ML estimates for known or invented materials (not first-principles results)

ML-hybrid DFT (HSE06) run on glassy 82.8SiO2–7.5La2O3–9.7MgO (mol%) (remark: a learned potential made the glass) finished: estimated band gap including tail states = 5.73 eV
ML-r2SCAN+rVV10 run on C22H16Ag4Cl14O12 (P-1, triclinic) finished: CBM effective mass = 9.2 m₀
ML-HSE06 with spin–orbit coupling run on Si0.9375Ge0.0625/Si0.5Ge0.5 on Si0.34375Ge0.65625(001) (remark: this method failed a lab check) finished: electron barrier from Si0.9375Ge0.0625 into Si0.5Ge0.5 = 0.41 eV
ML-r2SCAN+rVV10 run on Sb2POF13 (P21/c, monoclinic) (remark: without LO-TO splitting) finished: top zone-centre optical mode = 1093 cm⁻¹
ML-PBEsol with spin–orbit coupling run on MgZnSn (P63mc) finished: intrinsic resistivity at 300 K = 26.5 μΩ cm
ML-r2SCAN+rVV10 with HSE06 band edges run on SmSF(001) contacted by Nb3Sn(100) (remark: this method failed a lab check; 4f levels left out) finished: Ec − EF at the interface = -0.20 eV
an ML model of a learned potential run on amorphous As27Ge15Te46Se12 finished: mass density ρm = 5.03 g/cm³
ML-r2SCAN+rVV10 with HSE06 band edges run on R-3m RbErO2(10-14) on Fd-3m Si(110) (remark: 4f levels left out) finished: hole barrier from RbErO2 into Si = -2.71 eV
an ML model of the study of adsorption in HSE06 (starting from r2SCAN's structures) run on Ca3O4Al7 (C2/m, monoclinic), (001) slab finished: H adsorption energy (HSE06) = -0.63 eV
ML-DFT (r2SCAN) run on thulium nickel germanide TmNiGe (Pnma, orthorhombic), (201) slab finished: E_surf = 1.57 J m⁻²
ML-DFT (r2SCAN) run on Mo (Im-3m), dilute Sb solute finished: solution energy relative to the elemental solute = 0.73 eV
ML-hybrid DFT (HSE06) run on Li2Hf7SeO17 (Pc) finished: estimated band gap = 4.61 eV
ML-DFT (r2SCAN) run on non-crystalline Ni65Fe18Ta17 (remark: a learned potential made the glass; the modulus is about 15% above a fully relaxed glass's) finished: Young's modulus = 142 GPa
ML-DFT (r2SCAN) run on K3O(AsO2) (I4cm, tetragonal) finished: static dielectric constant = 7.4
ML-r2SCAN+rVV10 run on ScSb(100) on an AgAlSe2(101) substrate (remark: this method failed a lab check) finished: work per unit area to separate the interface into two free surfaces = 0.61 J m⁻²
ML-DFT (PBEsol) run on barium palladium silicide Ba2PdSi (Amm2, orthorhombic) finished: rigidity modulus = 10.5 GPa
ML-r2SCAN+rVV10 run on strontium yttrium telluride SrY3Te4 (R3m, rhombohedral) finished: estimated band gap = 0.00 eV
ML-DFT (r2SCAN) run on amorphous Al2O3 with a crystalline Zr3HfN4 metal gate (remark: a learned potential made the glass; this method failed a lab check) finished: effective work function (EWF) = 4.02 eV
ML-r2SCAN+rVV10 run on rubidium cobalt telluride Rb2CoTe2 (Ibam, orthorhombic), calculated at 300 K finished: κ_lat without phonon-isotope scattering = 0.90 W/(m K)
ML-r2SCAN with HSE06 band edges run on Ti2Ga3 on AlN(000-1) (remark: this method failed a lab check) finished: Ec − EF at the interface = 2.36 eV
ML-DFT (r2SCAN) run on glassy Zr47Sb13Si40 (remark: a learned potential made the glass) finished: static relative permittivity εr = 18.4
ML-DFT (r2SCAN) run on intermetallic Y3Ta3W2Au4 (P4mm, tetragonal) finished: estimated band gap = 0.00 eV
ML-r2SCAN with HSE06 band edges run on silver indium tungstate (P2/c, monoclinic), point defect Sr_Ag, optimal growth conditions for forming the defect (remark: further charges may be stable) finished: ΔHf (EF = E_VBM + Eg/2) = 0.35 eV
ML-DFT (r2SCAN) run on lithium molybdenum oxide Li5Mo4O12 (C2/m, monoclinic) finished: estimated band gap = 0.00 eV
ML-r2SCAN+rVV10 with HSE06 band edges run on HfN(100)/1L-SnS contact (remark: this method failed a lab check) finished: Ec − EF at the interface = 0.52 eV
ML-r2SCAN+rVV10 run on barium tetrachloroaluminate (P2/c, monoclinic) finished: CBM effective mass = 0.49 m₀
ML-hybrid DFT (HSE06) run on Cs3Ag2Te2Au5Se3 (C2/m, monoclinic) finished: estimated band gap = 2.02 eV
ML-DFT (r2SCAN) run on CdCo on amorphous SiO2 (remark: a learned potential made the glass) finished: unrelaxed W_sep = 0.11 J m⁻²
ML-DFT (r2SCAN) run on AcBrF2 (Cmcm) finished: high-frequency dielectric constant = 3.06
ML-r2SCAN+rVV10 run on amorphous Si63B37 oxynitride with 50% N (remark: a learned potential made the glass) finished: ΔE_form = -1.81 eV/atom
ML-DFT (r2SCAN) run on hafnium tantalum germanide HfTa7Ge16 (Pca21, orthorhombic) finished: intrinsic resistivity at 300 K = 58 μΩ cm
ML-DFT (r2SCAN) run on RbSCN (Pnma) finished: rigidity modulus = 6.7 GPa